Machine-learning estimates, not calculations

Formula, Case, Theory, Pair binding energy at total charge +2 [eV]
4H-SiC, Bi replacing a Si atom next to a Cu atom at an interstitial site, ML-estimated HSE06, -0.34